interface between crystalline TaWN2 and amorphous HfO2 by ML-DFT-r2SCAN (remark: a learned potential made the glass) => work of adhesion Wad for rigid separation 1.36 J/m²
tetragonal MoO2(101)/cubic BeS(110) by ML-r2SCAN+rVV10 (remark: this method failed a lab check) => interface separation energy 1.10 J/m²
KZn2(BO3)Br2 (R32) by ML-DFT-r2SCAN => ε_inf 2.51
MgRh on InAlAs2(001) by ML-r2SCAN with HSE06 band edges (remark: this method failed a lab check) => electron injection barrier 0.54 eV
LaPdIr (Imma), (121) surface by ML-DFT-r2SCAN => work function 3.26 eV
Ca2RhSbO6 (P21/c) by ML-DFT-r2SCAN => hole effective mass 2.80 m0
La6GaSi2 (Immm) by ML-DFT-r2SCAN => enthalpy of formation -0.54 eV per atom
Pt2NiPb4 (R-3m), (01-11) facet by ML-DFT-r2SCAN => work function 4.06 eV
K2Sn2Si2O7 (R-3m) by ML-DFT-r2SCAN => enthalpy of formation -2.36 eV per atom
a-Al26S42Te32 by ML-r2SCAN with HSE06's shift (remark: a learned potential made the glass; this method failed a lab check) => predicted E_Tauc 1.05 eV
LuV4Cd (F-43m) by ML-DFT-r2SCAN => plasma frequency 2.46 eV
Ti11S18 (P1), (10-2) facet by ML-BEEF-vdW, on RPBE's structures => H adsorption energy (BEEF-vdW) 0.20 eV